Formula	Space group	System	Theory	Remark	Result
P63/mmc Cr2AlC(0001) on R-3m GeSb2Te4(0001)	-	-	ML-r2SCAN+rVV10 with HSE06 band edges	this method failed a lab check	Schottky barrier to the conduction band -0.13 eV
monoclinic Ta2O5(100) covered by cubic HfN(100)	-	-	ML-r2SCAN+rVV10 with HSE06 band edges	this method failed a lab check	Schottky barrier to the conduction band 0.34 eV
Ir(001) on Sn-ended CaSnO3(010) (orthorhombic perovskite structure)	-	-	ML-r2SCAN+rVV10 with HSE06 band edges	-	Schottky barrier to the conduction band 1.78 eV
In0.625Ga0.375As0.9375P0.0625/Hg0.3125Cd0.6875S0.625Se0.375 interface, strained to InP (001)	-	-	ML-HSE06 + spin-orbit coupling	this method failed a lab check	valence band step from the second layer to the first layer 0.77 eV
AgCaSrF5	#129	-	ML-r²SCAN	-	formation energy per atom -3.38 eV per atom
non-crystalline Ge49As32Sb19	-	-	ML-r2SCAN with HSE06's shift	a learned potential made the glass; this method failed a lab check	estimated Tauc optical gap 0.34 eV
NiLu2GeO6	#148	-	ML-r2SCAN+U	-	effective mass of holes 2.19 m0
Cu3Pm3Tl2OV	#217	(411) facet	ML-r2SCAN+rVV10	-	E_surf 1.44 J m-2
La3HfSb2F7	R3m	-	ML-r²SCAN	without LO-TO splitting	highest-frequency Γ mode without LO–TO splitting 400 cm^-1
HfGe2	C2/m	(001) surface	ML-r2SCAN+rVV10	-	E_surf 1.29 J m-2
rhombohedral LaCuO2(01-12) with a tetragonal HfO2(001) overlayer	-	-	ML-r2SCAN+rVV10 with HSE06 band edges	-	valence band step from the substrate to the film -2.04 eV
Ag2PtSc3	#65	-	ML-r²SCAN	-	rigidity modulus 35.5 GPa